amorphous Si84Mo16 oxide
functional: ML-r²SCAN+rVV10
remark: a learned potential made the glass
density (d): 2.66 g/cc

β-In0.25Ga1.75O3/β-Al1.25In0.5Ga0.25O3 on β-Ga2O3(001)
functional: an ML model of a dielectric-dependent hybrid + spin-orbit coupling
remark: this method failed a lab check
valence band offset ΔE_v (positive if lower in β-Al1.25In0.5Ga0.25O3): 0.13 eV

Cu3ScO6 (space group Cmmm), neutral O vacancy, O-rich
functional: ML-r²SCAN
defect formation enthalpy ΔH_f: 1.01 eV

bilayer GeBi2Te4
functional: ML-r²SCAN+rVV10
remark: this method failed a lab check
work of separation W_sep: 0.314 J/m^2

Ti2NbZn (space group F-43m)
functional: ML-r²SCAN
free-carrier plasma frequency: 4.10 eV

HfSiO4(100) [I41/amd] with a BaMg2P2(0001) [P-3m1] overlayer
functional: ML-r²SCAN+rVV10 with HSE06 band edges
valence band offset ΔE_v (positive if lower in HfSiO4): 4.40 eV

Zn(OH)Cl (space group Pbca)
functional: ML-r²SCAN+rVV10
effective mass (holes): 2.59 m_e

strontium selenate (space group Ama2, No. 40)
functional: ML-r²SCAN
static relative permittivity: 7.4

ScTi2S3 (space group Immm, No. 71)
functional: ML-r²SCAN
electron-phonon resistivity at 300 K: 67 uOhm cm

molybdenum, dilute Zr solute
functional: ML-r²SCAN
enthalpy of dissolution of the solute from its elemental form: -0.18 eV

Hf3Sc5Be17Pd12 (space group P63/mmc, No. 194)
functional: ML-r²SCAN
free-carrier plasma frequency: 2.96 eV

Sr3CoAlO6 (space group R-3c, No. 167)
functional: ML-r²SCAN+U
effective mass (holes): 4.5 m_e